| Crystal | Functional | Result |
|---|---|---|
| Bi2O2Se(101)/InP(110) | ML-r²SCAN+rVV10 with HSE06 band edges | hole barrier from Bi2O2Se into InP -0.3 eV |
| R3c ZnSnO3(11-20) on I4/mcm AgAuF4(110) | ML-r²SCAN+rVV10 with HSE06 band edges | hole barrier from ZnSnO3 into AgAuF4 -0.6 eV |
| orthorhombic perovskite BaTiO3(010)/Bi2SiO5(100) | ML-r²SCAN+rVV10 with HSE06 band edges | hole barrier from BaTiO3 into Bi2SiO5 -0.1 eV |
| CuBSe2(101)/InP(110) | ML-r²SCAN+rVV10 with HSE06 band edges | hole barrier from CuBSe2 into InP 0.4 eV |
| MgH2(100)/TlInSe2(110) | ML-r²SCAN+rVV10 with HSE06 band edges | hole barrier from MgH2 into TlInSe2 -2.5 eV |
| Ga2AsP(001) [zincblende (100)]/AgScO2(01-12) | ML-r²SCAN+rVV10 with HSE06 band edges | hole barrier from Ga2AsP into AgScO2 2.0 eV |
| Fm-3m BaF2(110) on Fd-3m Ge(110) | ML-r²SCAN+rVV10 with HSE06 band edges | hole barrier from BaF2 into Ge -5.9 eV |
| R-3m NiBr2(0001) on Fm-3m BaTe(100) | ML-r²SCAN+rVV10 with HSE06 band edges | hole barrier from NiBr2 into BaTe -2.2 eV |
| ZnSnF6(11-20)/Ba5Nb4O15(0001) | ML-r²SCAN+rVV10 with HSE06 band edges | hole barrier from ZnSnF6 into Ba5Nb4O15 -5.2 eV |
| CaPdF6(01-12)/CaCd2P2(0001) | ML-r²SCAN+rVV10 with HSE06 band edges | hole barrier from CaPdF6 into CaCd2P2 -3.5 eV |
| Pnma Sb2S3(100) on R3m Sb2TeSe2(0001) | ML-r²SCAN+rVV10 with HSE06 band edges | hole barrier from Sb2S3 into Sb2TeSe2 -0.6 eV |
| P-3m1 SnSe2(0001) on R-3 La4Ti3O12(0001) | ML-r²SCAN+rVV10 with HSE06 band edges | hole barrier from SnSe2 into La4Ti3O12 -0.1 eV |